Estimates for ideal, clean interfaces

When the Ni3Sn4(001)/V(100) interface is calculated with ML-predicted r²SCAN+rVV10, the separation work is 3.15 J/m².